Machine-learning estimates for real and hypothetical materials (not calculations):

With ML-r2SCAN, we obtain for the (021) TaFe4Co4PtRh2 surface (Pmmm, No. 47) a surface energy σ of 2.44 J/m^2.
With ML-r2SCAN, we obtain for V2Bi24O41 (P222, No. 16) (remark: without LO-TO splitting) a maximum zone-center phonon frequency (no LO-TO splitting) of 808 cm⁻¹.
With ML-r2SCAN+D4, we obtain for Ta12Po2Te11O11 (P31m) a G-modulus of 27.3 GPa.
Calculations on La7Ce7NbN15 (P4/mmm, No. 123) with ML-r2SCAN yield an electron-phonon resistivity at 300 K of 67 μΩ-cm.
With ML-r2SCAN, we obtain for La2Ni3PdGa2 (P3m1) a formation enthalpy of -0.57 eV per atom.
Calculations on Li2NiHg2Te4 (R-3m, No. 166) with ML-r2SCAN+rVV10 (remark: without LO-TO splitting) yield a maximum zone-center phonon frequency (no LO-TO splitting) of 301 cm⁻¹.
With ML-r2SCAN+rVV10 with HSE06 band edges, we obtain for PdSe2 monolayer in contact with Ag(110) (remark: this method failed a lab check) a ΦBn of 0.69 eV.
With ML-r2SCAN+rVV10, we obtain for CsScS6 (P21/c, No. 14) an electron effective mass of 1.79 m_0.
Calculations on a F-43m ZrCoBi(110)/F-43m ZnS(110) heterostructure with ML-r2SCAN+rVV10 with HSE06 band edges yield a valence-band offset (ZrCoBi minus ZnS) of 1.56 eV.
With ML-HSE06+SOC, we obtain for the interface of MgS1−xTex (x = 0.125) with Ge on GaAs(001) (remark: this method failed a lab check) a valence-band offset (MgS0.875Te0.125 minus Ge) of -2.10 eV.
With ML-r2SCAN with HSE06 band edges, we obtain for Cl on O's site in AgAlO2 (Pna21) (remark: further charges may be stable) a (+/0) charge transition level above the VBM of 2.36 eV.
Calculations on an interstitial sodium atom (Na_i) in niobium oxynitride (P21/c, No. 14) (in the growth that favours it most) with ML-r2SCAN with HSE06 band edges (remark: further charges may be stable) yield a ΔHf (EF = E_VBM + Eg/2) of 2.62 eV.